Be2 N3 Sb1 (Cmc21) by ML-DFT-r2SCAN → E_coh with spin-orbit coupling 4.58 eV atom⁻¹
Ca5LaGe3 (P3m1) by ML-DFT-r2SCAN → E_coh with spin-orbit coupling 3.53 eV atom⁻¹
Ag2 In2 Se3 Te1 (C2) by ML-r2SCAN+rVV10 → E_coh with spin-orbit coupling 3.12 eV atom⁻¹
AuMnS2 (R-3m) by ML-DFT-r2SCAN → E_coh with spin-orbit coupling 3.77 eV atom⁻¹
Ti3Ir2Zn3 (P-62m) by ML-DFT-r2SCAN → E_coh with spin-orbit coupling 4.48 eV atom⁻¹
As12 Cu2 Rh1 Sr15 (P3m1) by ML-r2SCAN+rVV10 → E_coh with spin-orbit coupling 3.82 eV atom⁻¹
Hf1 S4 Sn1 (C2/m) by ML-r2SCAN+rVV10 → E_coh with spin-orbit coupling 4.74 eV atom⁻¹
Hf3 O10 Se2 (P-1) by ML-DFT-r2SCAN → E_coh with spin-orbit coupling 6.02 eV atom⁻¹
Al14 Nb1 V1 (Cmmm) by ML-DFT-r2SCAN → E_coh with spin-orbit coupling 3.91 eV atom⁻¹
Hf2 Si1 Ti1 (Imm2) by ML-DFT-r2SCAN → E_coh with spin-orbit coupling 5.83 eV atom⁻¹
Cs2 H5 K3 (C2/m) by ML-r2SCAN+rVV10 → E_coh with spin-orbit coupling 1.90 eV atom⁻¹
Nb1 Ni1 Si1 (F-43m) by ML-DFT-r2SCAN → E_coh with spin-orbit coupling 5.70 eV atom⁻¹
Ag1 Cr2 Ge1 S4 (I222) by ML-r2SCAN+rVV10 → E_coh with spin-orbit coupling 3.90 eV atom⁻¹
Bi2 Ca1 Mg1 (P4/nmm) by ML-DFT-r2SCAN → E_coh with spin-orbit coupling 2.45 eV atom⁻¹
Ag3 F1 Po1 (Pm-3m) by ML-DFT-r2SCAN → E_coh with spin-orbit coupling 2.55 eV atom⁻¹
La5 Li1 Te8 (I-4) by ML-r2SCAN+rVV10 → E_coh with spin-orbit coupling 4.72 eV atom⁻¹